Surrogate-model predictions

* C54 TiSi2, migration of the Au_Ti–V_Ti pair: ML-estimated r²SCAN migration barrier 4.55 eV
* TiO2 in I41/amd, Cl migration by the vacancy mechanism, anatase, on O's site, paired with a vacancy of O, charge +1: ML-estimated r²SCAN migration barrier 2.75 eV
* GaN, migration of the As_Ga–V_Ga pair, q = -1: ML-predicted r²SCAN migration barrier 2.93 eV
* cuprite Cu2O, interstitial Pd (Pd_i) diffusion, q = +3: ML-predicted r²SCAN migration barrier 0.81 eV